formula, method, interfacial dipole [eV]
cubic La2O3 (110)/monoclinic LiTa3O8 (110), ML-r2SCAN+rVV10, -3.11
rhombohedral InSe (0001)/cubic BaO (100), ML-r2SCAN+rVV10, 1.03